Surrogate-model predictions

At the estimated r²SCAN+rVV10 level, MoP(10-11) on Sr2Nb5O9(001) shows a work of separation of 2 J/m².

According to estimated r²SCAN+rVV10, C2/m SrBi2O4(100) on Pnnm FeP2(101) has a work of separation of 0.4 J/m².

At the estimated r²SCAN+rVV10 level, Ga4GeO8(20-1) on InS(010) shows a work of separation of 0.9 J/m².

According to estimated r²SCAN+rVV10, ZnWO4(111) on LuNbO4(110) has a work of separation of 1.1 J/m².